Approximate values from a learned model for known or invented materials:

## Ca2 O8 Pd3 in #166, O vacancy (VO)
ML-r²SCAN with HSE06 band edges results
remark: further charges may be stable
trap level Et − Ev (−1/0): 1.65 eV

## As1 Ge2 Mg2 P3 in #5, As vacancy (VAs)
ML-DD-RSH-CAM results
remark: further charges may be stable
trap level Et − Ev (−1/0): 0.98 eV

## Cu2MgSnS4 in I-42m, P on S's site
ML-r²SCAN with HSE06 band edges results
remark: further charges may be stable
trap level Et − Ev (−1/0): 0.78 eV

## Cu6Hg3As4S12 in R3, Co on As's site
ML-HSE06 results
remark: further charges may be stable
trap level Et − Ev (−1/0): 0.16 eV

## CuCd2AlS4 in Pmn21, Cd on Al's site
ML-r²SCAN with HSE06 band edges results
remark: further charges may be stable
trap level Et − Ev (−1/0): 0.49 eV

## Tl6Sb2Se3S3 in I213, Tl vacancy
ML-HSE06 results
remark: further charges may be stable
trap level Et − Ev (−1/0): 0.07 eV

## Ba1 K3 Na1 O12 W3 in #206, Cu replacing Ba (CuBa)
ML-HSE06 results
remark: further charges may be stable
trap level Et − Ev (−1/0): 3.45 eV

## YOF in P4/nmm, V on Y's site
ML-r²SCAN with HSE06 band edges results
remark: further charges may be stable
trap level Et − Ev (−1/0): 4.18 eV

## Bi1 Ca2 F1 in #14, O replacing Bi (OBi)
ML-HSE06 results
remark: further charges may be stable
trap level Et − Ev (−1/0): 1.30 eV

## SnS2 in I-42d, F on S's site
ML-HSE06 results
remark: further charges may be stable
trap level Et − Ev (−1/0): 1.81 eV

## Ga1 O3 Pr1 in #62, Mg replacing Ga (MgGa)
ML-HSE06 results
remark: further charges may be stable; 4f levels left out
trap level Et − Ev (−1/0): 0.43 eV

## Cd1 Ge2 Mg1 P4 in #82, P vacancy (VP)
ML-HSE06 results
remark: further charges may be stable
trap level Et − Ev (−1/0): 0.91 eV

## Ag1 Cd2 In1 S4 in #121, Mg replacing In (MgIn)
ML-r²SCAN+rVV10 with HSE06 band edges results
remark: further charges may be stable
trap level Et − Ev (−1/0): 0.16 eV

## Ca2 O3 Sr1 in #164, N replacing O (NO)
ML-HSE06 results
remark: further charges may be stable
trap level Et − Ev (−1/0): 2.49 eV

## Ba6As2PN in P21/c, As on P's site
ML-HSE06 results
remark: further charges may be stable
trap level Et − Ev (−1/0): 1.57 eV

## BaUSi2O8 in Cmcm, interstitial Ba
ML-r²SCAN with HSE06 band edges results
remark: further charges may be stable
trap level Et − Ev (−1/0): 4.01 eV

## Ac1 Ce2 K3 S6 in #12, Ce vacancy (VCe)
ML-r²SCAN+rVV10 with HSE06 band edges results
remark: further charges may be stable
trap level Et − Ev (−1/0): 1.44 eV

## CaO2 in C2/c, F on O's site
ML-DD-RSH-CAM results
remark: further charges may be stable
trap level Et − Ev (−1/0): 3.24 eV

## Mg2 S3 Zn1 in #9, Li replacing Mg (LiMg)
ML-r²SCAN with HSE06 band edges results
remark: further charges may be stable
trap level Et − Ev (−1/0): 1.03 eV

## Ge1 O4 Zn2 in #36, Co replacing Zn (CoZn)
ML-DD-RSH-CAM results
remark: further charges may be stable
trap level Et − Ev (−1/0): 5.18 eV

## Sc4ZnO7 in Pmn21, Sc on Zn's site
ML-r²SCAN with HSE06 band edges results
remark: further charges may be stable
trap level Et − Ev (−1/0): 4.40 eV

## Ba3 Cr1 N2 P2 in #31, Cr vacancy (VCr)
ML-HSE06 results
remark: further charges may be stable
trap level Et − Ev (−1/0): 1.21 eV

## Y2C2S7 in P21/m, Fe on Y's site
ML-HSE06 results
remark: further charges may be stable
trap level Et − Ev (−1/0): 1.03 eV

## As1 P1 Si1 Zn1 in #24, P vacancy (VP)
ML-HSE06 results
remark: further charges may be stable
trap level Et − Ev (−1/0): 0.96 eV

## Zn2TeS in Cm, Te on Zn's site
ML-DD-RSH-CAM results
remark: further charges may be stable
trap level Et − Ev (−1/0): 1.58 eV

## GeSi in F-43m, N on Ge's site
ML-r²SCAN with HSE06 band edges results
remark: further charges may be stable
trap level Et − Ev (−1/0): 0.61 eV

## CaMo4O8(PO4)2 in I-42m, Mn on Mo's site
ML-r²SCAN with HSE06 band edges results
remark: further charges may be stable
trap level Et − Ev (−1/0): 1.71 eV

## orthorhombic CdP2, Ge replacing P (GeP)
ML-r²SCAN with HSE06 band edges results
remark: further charges may be stable
trap level Et − Ev (−1/0): 0.73 eV

## Mg3(BO3)2 in R-3c, O vacancy
ML-HSE06 results
remark: further charges may be stable
trap level Et − Ev (−1/0): 6.25 eV

## B2 Ca2 Mg1 O6 in #42, O vacancy (VO)
ML-DD-RSH-CAM results
remark: further charges may be stable
trap level Et − Ev (−1/0): 7.57 eV

## N1 Nb1 O1 in #14, Mo replacing Nb (MoNb)
ML-HSE06 results
remark: further charges may be stable
trap level Et − Ev (−1/0): 2.36 eV

## Cs1 Ho1 K2 O8 P2 in #164, Zr replacing Ho (ZrHo)
ML-HSE06 results
remark: further charges may be stable; 4f levels left out
trap level Et − Ev (−1/0): 6.45 eV